Surrogate-model predictions

## cubic CoGa (110) with a cubic Y2C3 (110) overlayer
estimated r²SCAN+rVV10 results
ideal work of separation: 2.6 J/m^2

## rhombohedral RbSmS2 (0001) with an orthorhombic Pd2B (110) overlayer
estimated r²SCAN+rVV10 results
remark: this method failed a lab check: work of separation
ideal work of separation: 0.6 J/m^2

## tetragonal Pt3Ge (211) with a cubic SrPd2 (111) overlayer
estimated r²SCAN+rVV10 results
ideal work of separation: 2.8 J/m^2

## Os (0001) deposited on α-cristobalite-structured SiO2 (001)
estimated r²SCAN+rVV10 results
remark: this method failed a lab check: a work of adhesion's change between two substrates
ideal work of separation: 2 J/m^2

## Pnma TiB(101) on Fm-3m NaCl(100)
estimated r²SCAN+rVV10 results
remark: this method failed a lab check: work of separation
ideal work of separation: 0.9 J/m^2

## hexagonal BeO (0001)A with a cubic Cu3Au (111) overlayer
estimated r²SCAN+rVV10 results
remark: this method failed a lab check: work of separation
ideal work of separation: 1.9 J/m^2

## Os (0001) deposited on RuO2 (101)
estimated r²SCAN+rVV10 results
remark: this method has passed no lab check, and failed one on pairs that react
ideal work of separation: 3 J/m^2

## cubic ScAl3 (100) with a tetragonal TaO2 (110) overlayer
estimated r²SCAN+rVV10 results
ideal work of separation: 2 J/m^2

## orthorhombic Bi2Al4O9 (100) with a hexagonal Mg (10-11) overlayer
estimated r²SCAN+rVV10 results
remark: this method failed a lab check: work of separation
ideal work of separation: 1.2 J/m^2

## cubic Ca (111) with a monoclinic NbAs2 (001) overlayer
estimated r²SCAN+rVV10 results
ideal work of separation: 3 J/m^2

## cubic InSb (110) with a cubic PtSn2 (110) overlayer
estimated r²SCAN+rVV10 results
remark: this method failed a lab check: work of separation
ideal work of separation: 1 J/m^2

## monoclinic BiVO4 (010) with a cubic PdGa (100) overlayer
estimated r²SCAN+rVV10 results
remark: this method failed a lab check: work of separation
ideal work of separation: 1.1 J/m^2

## cubic YPt2 (111) with a cubic TbMg (100) overlayer
estimated r²SCAN+rVV10 results
ideal work of separation: 3.4 J/m^2

## orthorhombic InGaN2 (110) [wurtzite (10-10)] with a trigonal PtSe2 (0001) overlayer
estimated r²SCAN+rVV10 results
remark: this method failed a lab check: work of separation
ideal work of separation: 0.6 J/m^2

## cubic Fe (110) with an orthorhombic NiSi (011) overlayer
estimated r²SCAN+rVV10 results
ideal work of separation: 3.9 J/m^2

## cubic ErAs (100) with a cubic Ir (111) overlayer
estimated r²SCAN+rVV10 results
ideal work of separation: 2.9 J/m^2

## Pm-3m SrMg(100) on P42/mnm MgTa2O6(100)
estimated r²SCAN+rVV10 results
remark: this method failed a lab check: work of separation
ideal work of separation: 1.3 J/m^2

## Tl(0001) on ZrO2-ended BaZrO3(001) (cubic perovskite structure)
estimated r²SCAN+rVV10 results
remark: this method failed a lab check: a work of adhesion's change between two substrates
ideal work of separation: 0.6 J/m^2

## cubic ThRh3 (111) with a hexagonal Ti (0001) overlayer
estimated r²SCAN+rVV10 results
ideal work of separation: 5 J/m^2

## Pnnm FeAs2(010) on Immm CsS(010)
estimated r²SCAN+rVV10 results
ideal work of separation: 0.5 J/m^2

## R-3m Pt2Te3(0001) on P63mc CdS(10-10)
estimated r²SCAN+rVV10 results
remark: this method failed a lab check: work of separation
ideal work of separation: 0.4 J/m^2

## cubic InP (110) with a cubic ScNiBi (100) overlayer
estimated r²SCAN+rVV10 results
ideal work of separation: 1.4 J/m^2

## cubic CoAl (100) with a trigonal ZrTe2 (0001) overlayer
estimated r²SCAN+rVV10 results
ideal work of separation: 2.2 J/m^2

## cubic BaS (100) with an orthorhombic GeF2 (011) overlayer
estimated r²SCAN+rVV10 results
ideal work of separation: 0.8 J/m^2

## cubic SrSe (100) with a cubic Co2MnGa (110) overlayer
estimated r²SCAN+rVV10 results
remark: this method failed a lab check: work of separation
ideal work of separation: 1 J/m^2

## cubic K2O (111) with a trigonal Mg4Nb2O9 (0001) overlayer
estimated r²SCAN+rVV10 results
ideal work of separation: 0.8 J/m^2

## AgMg (110) deposited on Na2O (110)
estimated r²SCAN+rVV10 results
remark: this method failed a lab check: a work of adhesion's change between two substrates
ideal work of separation: 1.1 J/m^2

## trigonal Sb2Te (0001) with a cubic DyH2 (111) overlayer
estimated r²SCAN+rVV10 results
ideal work of separation: 1 J/m^2

## tetragonal Pt3Ge (112) with a tetragonal TiAl3 (112) overlayer
estimated r²SCAN+rVV10 results
ideal work of separation: 3.9 J/m^2

## P4/mmm MnAl(001) on R-3m NaLuS2(0001)
estimated r²SCAN+rVV10 results
remark: this method failed a lab check: work of separation
ideal work of separation: 0.4 J/m^2

## Fm-3m Ir(100) on R-3 CaSnO3(10-14)
estimated r²SCAN+rVV10 results
remark: this method failed a lab check: work of separation
ideal work of separation: 2 J/m^2

## cubic GaAs (100) with a cubic AlAs (100) overlayer
estimated r²SCAN+rVV10 results
ideal work of separation: 2.4 J/m^2